Estimates for ideal, clean interfaces

We ran ML-estimated r²SCAN+rVV10 on Pm-3n V3Sn(100) on P42/mnm MnF2(100) (remark: this method failed a lab check: work of separation) and found that its interface separation energy is 1.9 J m⁻².

We ran ML-estimated r²SCAN+rVV10 on P4132 Nb3Al2C(100) on Pm-3m LiTl(100) and found that its interface separation energy is 2.1 J m⁻².

When P212121 BaGeO3(001) on Pnma LaRhO3(110) is calculated with ML-estimated r²SCAN+rVV10, the interface separation energy is 1.3 J m⁻².

When a LiTa3O8(110)/cubic GeTe(110) junction is calculated with ML-estimated r²SCAN+rVV10, the interface separation energy is 0.4 J m⁻².

When a ScTe(10-10)/Li3Sb(111) junction is calculated with ML-estimated r²SCAN+rVV10 (remark: this method failed a lab check: work of separation), the interface separation energy is 0.3 J m⁻².

When a GaAs(110)/InGaAs2(112) [zincblende (110)] junction is calculated with ML-estimated r²SCAN+rVV10, the interface separation energy is 1.6 J m⁻².

When an InGaP2(100) [zincblende (110)]/NdRhO3(001) junction is calculated with ML-estimated r²SCAN+rVV10, the interface separation energy is 1.8 J m⁻².

We ran ML-estimated r²SCAN+rVV10 on the Pt(001)/ruthenium diboride-type RuB2(210) interface (remark: this method has passed no lab check, and failed one on pairs that react) and found that its work of interfacial separation per unit area is 4.4 J m⁻².

We ran ML-estimated r²SCAN+rVV10 on an In2Se3(10-10)/K2S3(100) junction and found that its interface separation energy is 0.5 J m⁻².

When a NiB(010)/AuSn(10-11) junction is calculated with ML-estimated r²SCAN+rVV10, the interface separation energy is 2 J m⁻².

When a body-centered cubic W(110)/NbAu2(11-20) junction is calculated with ML-estimated r²SCAN+rVV10, the interface separation energy is 5.3 J m⁻².

We ran ML-estimated r²SCAN+rVV10 on I4/mmm In(110) on Pm-3m TiRe(110) and found that its interface separation energy is 2.9 J m⁻².

We ran ML-estimated r²SCAN+rVV10 on a WB2(0001)/ThN(111) junction and found that its interface separation energy is 4.1 J m⁻².

When a Ti(10-11)/hexagonal YSi2(11-20) junction is calculated with ML-estimated r²SCAN+rVV10, the interface separation energy is 3.1 J m⁻².

When an Au(100)/LuRh2(100) junction is calculated with ML-estimated r²SCAN+rVV10, the interface separation energy is 3.7 J m⁻².

We ran ML-estimated r²SCAN+rVV10 on a NbIr3(100)/NbP(001) junction and found that its interface separation energy is 5.3 J m⁻².

We ran ML-estimated r²SCAN+rVV10 on a NiSb2(010)/Sr2NBr(10-11) junction (remark: this method failed a lab check: work of separation) and found that its interface separation energy is 0.5 J m⁻².

We ran ML-estimated r²SCAN+rVV10 on a CoAl(110)/Na2PtO2(010) junction (remark: this method failed a lab check: work of separation) and found that its interface separation energy is 1.3 J m⁻².

We ran ML-estimated r²SCAN+rVV10 on P63/mcm Hf5Al3N(10-10) on I41/a BaWO4(001) (remark: this method failed a lab check: work of separation) and found that its interface separation energy is 1 J m⁻².

When Fd-3m YNi2(111) on P63/mmc Al5C3N(0001) is calculated with ML-estimated r²SCAN+rVV10 (remark: this method failed a lab check: work of separation), the interface separation energy is 2.1 J m⁻².

When Pm-3m MgAu(110) on Pm-3m CoGa(110) is calculated with ML-estimated r²SCAN+rVV10, the interface separation energy is 2.4 J m⁻².

When a TaN(11-20) [P-6m2]/NiAl(110) junction is calculated with ML-estimated r²SCAN+rVV10, the interface separation energy is 3.1 J m⁻².

We ran ML-estimated r²SCAN+rVV10 on a NbB2(11-20)/YZn(110) junction and found that its interface separation energy is 3.3 J m⁻².

When Im-3m Cs(100) on P-4m2 InGaSb2(112) [zincblende (110)] is calculated with ML-estimated r²SCAN+rVV10 (remark: this method failed a lab check: work of separation), the interface separation energy is 0.9 J m⁻².